Properties predicted by machine learning for possibly hypothetical materials:

monoclinic F6KNa (#14), 300 K / ML-r2SCAN+U / Wigner coherence term as a percentage of total κ_L: 30.1
orthorhombic Ni2O4Sn (#74), 300 K / ML-DFT (r2SCAN) / Wigner coherence term as a percentage of total κ_L: 1.4